# Surrogate-model predictions for real and hypothetical materials (not simulated directly)

crystal & symmetry & functional & reflectivity (550 nm) [%] \\
\hline
SrCoPdAl & Pmmm & ML-r2SCAN & 55.3 \\
ScCo6Cu & No. 123 & ML-r2SCAN & 60.2 \\
RhCo2AgSc4 & R-3m & ML-r2SCAN & 46.4 \\
TiVBiN & No. 164 & ML-r2SCAN & 56.9 \\
Co7Ge14B3 & No. 40 & ML-r2SCAN & 50.9 \\
Sc4GaO2 & Cmcm & ML-r2SCAN & 45.2 \\
YNi2Ge & No. 62 & ML-r2SCAN & 55.9 \\
Pt2RhIn & No. 123 & ML-r2SCAN & 62.3 \\
Zn5Sb4 & No. 64 & ML-r2SCAN & 58.7 \\
La4Ti2PdPt9Rh3 & No. 66 & ML-r2SCAN & 56.1 \\
NaMg4Pd5 & P4/mmm & ML-r2SCAN & 63.2 \\
La3YGa & No. 63 & ML-r2SCAN & 67.0 \\